ML-r²SCAN with HSE06 band edges predicts that Zr5Si3 on 3C-SiC(001) (remark: this method failed a lab check) has a Schottky barrier Φn of 0.42 eV. ML-r²SCAN with HSE06 band edges predicts that a TaN/AlGaN2(10-10) stack (remark: this method failed a lab check) has a Schottky barrier Φn of 1.41 eV. ML-r²SCAN with HSE06 band edges predicts that a LaSn3/CdS(0001) stack (remark: this method failed a lab check) has a Schottky barrier Φn of -0.20 eV. ML-r²SCAN with HSE06 band edges predicts that an ErPt3/ZnO(10-10) stack (remark: this method failed a lab check; 4f levels left out) has a Schottky barrier Φn of -0.23 eV. ML-r²SCAN with HSE06 band edges predicts that a Li/AlN(000-1) stack (remark: this method failed a lab check) has a Schottky barrier Φn of 2.39 eV. ML-r²SCAN with HSE06 band edges gives NiSi on N-terminated diamond(111) (remark: this method failed a lab check) a Schottky barrier Φn of 0.94 eV. ML-r²SCAN with HSE06 band edges gives RuB2 on AlP(110) (remark: this method failed a lab check) a Schottky barrier Φn of 0.66 eV. ML-r²SCAN with HSE06 band edges predicts that a Sc3Si5/Ge(110) stack (remark: this method failed a lab check) has a Schottky barrier Φn of 0.44 eV.